## ordered Mg0.375Zn0.25Cd0.375Te [No. 9], temperature: 300
ML-r²SCAN results
average LTC at 300 K excluding isotope scattering, from r2SCAN Boltzmann transport calculations: 4.5 W m-1 K-1

## CsDyS4 [P4/nbm], F on S's site
ML-r2SCAN+rVV10 with HSE06 band edges results
remark: further charges may be stable; 4f levels left out
(0/1-) defect level above the top of the valence band: 0.34 eV

## AlAsSb (Sb content 81.25%)–In0.5Al0.5As0.3125Sb0.6875 heterointerface (substrate: InAs0.9375Sb0.0625(001))
ML-HSE06+SOC results
remark: this method failed a lab check
Ec(In0.5Al0.5As0.3125Sb0.6875) - Ec(AlAs0.1875Sb0.8125): -0.29 eV

## Mn [No. 213], dilute Sb dopant
ML-r²SCAN results
heat of solution with respect to the pure elemental solute: -0.15 eV

## (001)-oriented CaPdAg2 surface [No. 63]
ML-r²SCAN results
electron work function: 3.78 eV

## amorphous Zr97Si3 oxide
ML-r2SCAN with HSE06's shift results
remark: a learned potential made the glass; this method failed a lab check
estimated optical gap E_opt from Tauc extrapolation: 5.07 eV

## Ca8Mg5GeAu4C [No. 123]
ML-r²SCAN results
shear modulus: 24.0 GPa

## interface between Ni (001) and anti-CdI2-structured Ta2C (01−11)
ML-r2SCAN+rVV10 results
remark: this method failed a lab check
ideal work of separation: 4.52 J/m2

## (103)-oriented Sc2Mg2SnTe surface [No. 122]
ML-r²SCAN results
E_surf: 0.77 J/m2

## MgTl2Rh2Pb2 [No. 1]
ML-r²SCAN results
shear modulus: 20.3 GPa

## TiTe2/monolayer PtTe2
ML-r2SCAN+rVV10 results
unrelaxed work of separation W_sep: 0.28 J/m2

## PbTi5O12 [Cmmm]
ML-r2SCAN+rVV10 results
estimated bandgap: 1.68 eV

## Mg4P3S2BrCl4 [No. 114]
ML-r²SCAN results
high-frequency dielectric constant ε∞ (r2SCAN): 3.73

## TiRhAu [No. 70]
ML-r²SCAN results
electrical resistivity at 300 K: 46.2 μΩ·cm

## zinc in molybdenum at 900 K
ML-r²SCAN results
ΔG_seg at grain boundaries: -0.54 eV

## BaCrSi4O10 [No. 130]
ML-r2SCAN+U results
remark: without LO-TO splitting
highest-frequency Γ mode without LO–TO splitting: 1258 1/cm

## β-(In0.25Ga0.75)2O3–β-AlIn0.25Ga0.75O3 heterointerface (substrate: β-In0.25Ga1.75O3(−201))
an ML model of a dielectric-dependent hybrid+SOC results
remark: this method failed a lab check
Ev(β-In0.5Ga1.5O3) - Ev(β-AlIn0.25Ga0.75O3): 0.32 eV

## NbNiCuAl [F-43m], Ni migration by the vacancy mechanism, path: the easiest
ML-r2SCAN on a learned potential's paths results
migration barrier: 1.31 eV

## ordered CuSnSbAs0.5P0.5 [No. 24]
ML-r2SCAN+rVV10 results
remark: without LO-TO splitting
highest-frequency Γ mode without LO–TO splitting: 302 1/cm

## KTaOBr4 [C2]
ML-HSE06 results
electronic contribution to the dielectric constant: 3.76

## ZrSiSe/monolayer HfS2
ML-r2SCAN+rVV10 with HSE06 band edges results
remark: this method failed a lab check
n-type Schottky barrier height: 0.29 eV

## RhGe contact on N-terminated diamond (110)
ML-r²SCAN results
energy per unit interface area: 5.07 J/m2

## LaP (100) [Fm-3m]/AuI (001) [P4_2/ncm]
ML-r2SCAN+rVV10 results
remark: this method failed a lab check
ideal work of separation: 0.31 J/m2

## VSb2Se7 [P-1]
ML-r2SCAN+rVV10 results
mh: 1.84 mₑ

## Rb2OsCl5F [No. 107]
ML-r2SCAN+rVV10 results
formation energy per atom: -1.68 eV/atom

## HfCa15Te16 [No. 166]
ML-r2SCAN+rVV10 results
formation energy per atom: -1.80 eV/atom

## Zn3BeO4 [No. 31], Li_Zn defect, defect formation energy minimized over growth conditions
ML-r2SCAN with HSE06 band edges results
remark: further charges may be stable
defect formation energy at mid-gap: 0.45 eV

## Ge-Se-In-Sb glass (30 at.% Se, 20 at.% In and 17 at.% Sb, balance Ge)
ML-r2SCAN+rVV10 results
remark: a learned potential made the glass
ΔEf: -0.14 eV/atom

## HfAl3 contact on Ge (111)
ML-r²SCAN results
energy per unit interface area: 1.00 J/m2

## LiMgH9C2O10 [No. 2]
ML-HSE06 results
electronic contribution to the dielectric constant: 2.21

## Mg2SnO4 [P4122], interstitial Sn
ML-r2SCAN with HSE06 band edges results
remark: further charges may be stable
(1+/0) defect level above the top of the valence band: 4.07 eV

## LuPuSc2Tl4S8 [No. 12]
ML-r2SCAN+rVV10 results
formation energy per atom: -1.59 eV/atom